Estimated by a model fitted to DFT

Q: What does ML-r²SCAN+rVV10 give for the interface between gallium(010) and molybdenum disilicide-type molybdenum disilicide (110) (remark: this method has passed no lab check, and failed one on pairs that react)?
A: The work of separation is 2.3 J/m².

Task: estimate the ML-r²SCAN+rVV10 result for Pt2Si3(0001) [P63/mmc] on HfRu(110) [Pm-3m].
Answer: work of separation 4 J/m²

Task: estimate the ML-r²SCAN+rVV10 result for magnesium(10-10) [P63/mmc] on lithium peroxide (0001) [P63/mmc] (remark: this method failed a lab check: work of separation).
Answer: work of separation 10.5 J/m²

Q: What does ML-r²SCAN+rVV10 give for hafnium diboride (11-20) [P6/mmm] on silver zinc tin sulfide (001) [I-42m] (remark: this method failed a lab check: work of separation)?
A: The work of separation is 1.8 J/m².

Task: estimate the ML-r²SCAN+rVV10 result for palladium diantimonide (110) [Pa-3] on yttrium dodecaboride (110) [Fm-3m].
Answer: work of separation 2.2 J/m²

Q: What does ML-r²SCAN+rVV10 give for MgPd(111) [Pm-3m] on dititanium carbide (111) [Fd-3m]?
A: The work of separation is 3.6 J/m².

Q: What does ML-r²SCAN+rVV10 give for boron subarsenide (10-11) [R-3m] on gallium nitride (110) [F-43m]?
A: The work of separation is 3.2 J/m².

Q: What does ML-r²SCAN+rVV10 give for R-3m Bi(01-12) on Im-3m V(110)?
A: The work of separation is 2.7 J/m².

Task: estimate the ML-r²SCAN+rVV10 result for P-3m1 Ag2F(01-11) on F-43m LiAlGe(110) (remark: this method failed a lab check: work of separation).
Answer: work of separation 2 J/m²

Q: What does ML-r²SCAN+rVV10 give for LaMg(110) [Pm-3m] on antimony selenide (100) [Pnma] (remark: this method failed a lab check: work of separation)?
A: The work of separation is 2.3 J/m².

Q: What does ML-r²SCAN+rVV10 give for the interface between lanthanum(001) and scheelite-type barium tungstate (101) (remark: this method failed a lab check: a work of adhesion's change between two substrates)?
A: The work of separation is 0.8 J/m².

Q: What does ML-r²SCAN+rVV10 give for Fm-3m Pd(111) on P-3m1 CaMg2Bi2(0001) (remark: this method failed a lab check: work of separation)?
A: The work of separation is 2.2 J/m².

Q: What does ML-r²SCAN+rVV10 give for the interface between titanium nitride (001) and delafossite-type PtCoO2(01−12) (remark: this method has passed no lab check, and failed one on pairs that react)?
A: The work of separation is 2 J/m².

Task: estimate the ML-r²SCAN+rVV10 result for zirconium monotelluride (10-11) [P-6m2] on neodymium nitride (100) [Fm-3m] (remark: this method failed a lab check: work of separation).
Answer: work of separation 1.6 J/m²

Task: estimate the ML-r²SCAN+rVV10 result for Mo2GaC(0001) [P63/mmc] on tantalum nitride (10-10) [P-6m2].
Answer: work of separation 3.8 J/m²

Q: What does ML-r²SCAN+rVV10 give for Mg2NF(001) [I41/amd] on magnesium fluoride (100) [P42/mnm]?
A: The work of separation is 0.9 J/m².

Task: estimate the ML-r²SCAN+rVV10 result for PdGa(111) [P213] on bismuth telluride (0001) [R-3m] (remark: this method failed a lab check: work of separation).
Answer: work of separation 0.9 J/m²

Q: What does ML-r²SCAN+rVV10 give for AuSn4(001) [Ccce] on silica(001) [I-42d] (remark: this method failed a lab check: work of separation)?
A: The work of separation is 1 J/m².

Q: What does ML-r²SCAN+rVV10 give for ZrRu(111) [Pm-3m] on AlTi4N3(0001) [P63/mmc]?
A: The work of separation is 4.7 J/m².

Task: estimate the ML-r²SCAN+rVV10 result for Fd-3m YRh2(110) on P21/m HfSe3(001) (remark: this method failed a lab check: work of separation).
Answer: work of separation 2.1 J/m²

Q: What does ML-r²SCAN+rVV10 give for platinum(111) [Fm-3m] on Sr2Nb5O9(001) [P4/mmm]?
A: The work of separation is 2.2 J/m².

Q: What does ML-r²SCAN+rVV10 give for Pm-3m MgAg(110) on I4/mmm In(101)?
A: The work of separation is 1.4 J/m².

Q: What does ML-r²SCAN+rVV10 give for I-43m Ca4Al6O13(100) on I4/mmm Sr2TiO4(001)?
A: The work of separation is 1.4 J/m².

Q: What does ML-r²SCAN+rVV10 give for the interface between aluminum(001) and fluorite-type cobalt disilicide (111) (remark: this method has passed no lab check, and failed one on pairs that react)?
A: The work of separation is 2.4 J/m².

Task: estimate the ML-r²SCAN+rVV10 result for SRO(100) [Pnma] on zinc selenide (110) [F-43m] (remark: this method failed a lab check: work of separation).
Answer: work of separation 1.2 J/m²

Q: What does ML-r²SCAN+rVV10 give for Pm-3n V3Ge(111) on P41212 Ti5Si4(100)?
A: The work of separation is 4.6 J/m².

Q: What does ML-r²SCAN+rVV10 give for I4/mmm ZrAl3(001) on Pnma SrSnO3(001) (remark: this method failed a lab check: work of separation)?
A: The work of separation is 2.8 J/m².

Task: estimate the ML-r²SCAN+rVV10 result for RbSmO2(0001) [R-3m] on MgO2H2(0001) [P-3m1].
Answer: work of separation 0.2 J/m²

Task: estimate the ML-r²SCAN+rVV10 result for P-421m BaS3(001) on F-43m InSb(100).
Answer: work of separation 0.6 J/m²

Q: What does ML-r²SCAN+rVV10 give for I-42m Cu2CdSiTe4(110) on P-3m1 SrMg2N2(10-11)?
A: The work of separation is 0.9 J/m².

Task: estimate the ML-r²SCAN+rVV10 result for R-3c InF3(10-14) on F-43m ZnTe(110).
Answer: work of separation 0.8 J/m²

Task: estimate the ML-r²SCAN+rVV10 result for silver gallium sulfide (110) [I-42d] on thallium bismuth sulfide (10-11) [R-3m].
Answer: work of separation 0.5 J/m²